{"compound": "MnSiSe4", "space_group": "P2/m", "method": "ML-r²SCAN+rVV10", "average phonon wavenumber [1/cm]": 184}
{"compound": "SrIrO3", "space_group": "C2/c", "method": "ML-r²SCAN", "average phonon wavenumber [1/cm]": 300}
{"compound": "CuBeO2", "space_group": "I-42d", "method": "ML-r²SCAN", "average phonon wavenumber [1/cm]": 448}
{"compound": "BaYAgSe3", "space_group": "Cmcm", "method": "ML-r²SCAN", "average phonon wavenumber [1/cm]": 116}
{"compound": "La4TiSi2O9F6", "space_group": "Cmcm", "method": "ML-r²SCAN", "average phonon wavenumber [1/cm]": 352}
{"compound": "TlS", "space_group": "I4/mcm", "method": "ML-r²SCAN+rVV10", "average phonon wavenumber [1/cm]": 128}
{"compound": "Li4Br3Cl", "space_group": "Fm-3m", "method": "ML-r²SCAN+rVV10", "average phonon wavenumber [1/cm]": 164}
{"compound": "Mn2CdNiTe2O12", "space_group": "R-3m", "method": "ML-r²SCAN+U", "average phonon wavenumber [1/cm]": 389}
{"compound": "TmMoO4Br", "space_group": "C2/m", "method": "ML-r²SCAN", "average phonon wavenumber [1/cm]": 324}
{"compound": "CdBaO2", "space_group": "I-42d", "method": "ML-r²SCAN", "average phonon wavenumber [1/cm]": 213}
{"compound": "Li2Al2O4(OH)4", "space_group": "P21/c", "method": "ML-r²SCAN+rVV10", "average phonon wavenumber [1/cm]": 779}
{"compound": "Li4SrCaGe2O8", "space_group": "Pbcm", "method": "ML-r²SCAN", "average phonon wavenumber [1/cm]": 387}
{"compound": "Ag2SnTe2S", "space_group": "Cmc21", "method": "ML-r²SCAN+rVV10", "average phonon wavenumber [1/cm]": 119}
{"compound": "CoSiTeO6", "space_group": "P-31c", "method": "ML-r²SCAN+U", "average phonon wavenumber [1/cm]": 454}
{"compound": "CdCo(AsO4)(OH)", "space_group": "Pnma", "method": "ML-r²SCAN+U", "average phonon wavenumber [1/cm]": 518}
{"compound": "Li(H3PO4)(HSO4)", "space_group": "Pm", "method": "ML-r²SCAN+rVV10", "average phonon wavenumber [1/cm]": 822}